Estimates from a network trained on simulations for possibly hypothetical materials (not calculations):

Q: What does ML-r²SCAN give for Bi₃SbAs₁₂O₃₆(001) surface (P1)?
A: The surface energy is 0.51 J/m2.

Task: estimate the ML-r²SCAN result for Sr4InAl (P4/mmm).
Answer: plasma frequency 2.95 eV

Q: What does ML-r²SCAN give for Dy₂InN (P6₃/mmc) (remark: 4f levels left out)?
A: The predicted band gap is 0.00 eV.

Q: What does ML-r2SCAN+rVV10 give for Ta₂S(110) surface (P4/nmm)?
A: The work function is 3.91 eV.

Q: What does ML-r²SCAN give for glassy silicon zirconium boron oxynitride (Si₀.₄₉Zr₀.₄₂B₀.₀₉O₀.₇₈₂N₀.₇₈₂) (remark: a learned potential made the glass)?
A: The static dielectric constant is 14.3.

Q: What does ML-HSE06 with spin–orbit coupling give for the In₀.₁₂₅Ga₀.₈₇₅As–In₀.₆₂₅Al₀.₃₇₅As₀.₈₇₅P₀.₁₂₅ heterointerface, coherently strained to (001)-oriented AlP₀.₅₆₂₅Sb₀.₄₃₇₅ (remark: this method failed a lab check)?
A: The electron barrier from the first layer into the second is 0.20 eV.

Task: estimate the ML-HSE result for Am8Gd8Al16O47 (Pm).
Answer: predicted band gap 1.70 eV

Task: estimate the ML-r²SCAN result for Sc3ZnGa2 (P4/mmm).
Answer: predicted band gap 0.00 eV

Q: What does ML-r2SCAN+rVV10 give for stannite-type Cu₂CdGeTe₄ (001) covered by hexagonal Hf (10-11) (remark: this method failed a lab check)?
A: The work of separation is 2.58 J/m².

Task: estimate the ML model of a dielectric-dependent hybrid with spin–orbit coupling result for the Ba₀.₅Pb₀.₅TiO₃–BaTiO₃ heterointerface, coherently strained to (001)-oriented LaAlO₃ (remark: this method failed a lab check).
Answer: hole barrier from the first layer into the second 0.89 eV

Q: What does ML-HSE give for Li₄TaInO₅ (P1)?
A: The electronic permittivity is 4.29.

Task: estimate the ML-r²SCAN result for NaCl-type cerium arsenide.
Answer: bulk modulus 66 GPa

Q: What does ML-r²SCAN give for glassy silicon germanium oxynitride (Si₀.₇₅Ge₀.₂₅O₀.₉₅₉N₀.₆₉₄) (remark: a learned potential made the glass)?
A: The static dielectric constant is 6.44.

Q: What does ML-r²SCAN give for Y7Lu2Co3Cu3C4 (Pmmn)?
A: The shear modulus is 45.1 GPa.

Task: estimate the ML-DD-RSH-CAM result for O vacancy in BaTa2O4 (Pbcm) (remark: further charges may be stable).
Answer: transition level above valence band (0/-1) 1.36 eV

Q: What does ML-r²SCAN give for amorphous SiO2/HfO2 with an oxide layer of 75% W and 25% Be (remark: a learned potential made the glass; this method failed a lab check; the HfO2 is largely crystalline)?
A: The threshold shift is -0.082 V.